Surrogate-model predictions for known or invented materials.

ML-r²SCAN with HSE06 band edges run on Mg2(BO3)F [Pnma], N_O (remark: further charges may be stable) finished: transition level above valence band (+1/0) = 0.01 eV
ML-r²SCAN+rVV10 with HSE06 band edges run on Sr2ZnBiP [P2_1/m], Dy_Sr (remark: further charges may be stable; 4f levels left out) finished: transition level above valence band (+1/0) = 0.77 eV
ML-r²SCAN with HSE06 band edges run on FeP4 [P21/c], Ge on P's site (remark: further charges may be stable) finished: transition level above valence band (+1/0) = 0.41 eV
ML-HSE06 run on BiF5 [I4/m], Hf_Bi (remark: further charges may be stable) finished: transition level above valence band (+1/0) = 1.12 eV
ML-HSE06 run on MgSnN2 [I-42d], Al_Mg (remark: further charges may be stable) finished: transition level above valence band (+1/0) = 2.12 eV
ML-HSE06 run on FeMgSn2As4 [I-4], Sn on Mg's site (remark: further charges may be stable) finished: transition level above valence band (+1/0) = 0.89 eV
ML-HSE06 run on SnPO3F [P2_1/c], Ga_O (remark: further charges may be stable) finished: transition level above valence band (+1/0) = 1.99 eV
ML-HSE06 run on Cu2BeSnS4 [I-42m], Al_Be (remark: further charges may be stable) finished: transition level above valence band (+1/0) = 1.11 eV